tetragonal TaO₂(100)/cubic GaAs(111)B stack by ML-r2SCAN+rVV10 (remark: this method failed a lab check) → W_sep 0.72 J m-2